Machine-learning estimates, not calculations

ML-HSE06 run on wurtzite GaN, Sc on Ga's site next to Si on N's site (remark: shallow levels aren't counted) finished: +3/+1 level below the conduction band minimum = 2.63 eV